ML estimates for materials that may not exist.

| Crystal | Symmetry | Functional | Remark | Ionisation energy [eV] |
|---|---|---|---|---|
| LaSmSiO5(1 1 1) surface | P212121 | ML-r²SCAN | 4f levels left out | 5.86 |